Machine-learning estimates, not calculations

crystal & method & ideal work of separation [J/m²] \\
\hline
film of BaSnO$_{3}$(100) on K$_{2}$MgH$_{4}$(001) & ML-predicted r2SCAN+rVV10 & 1.9 \\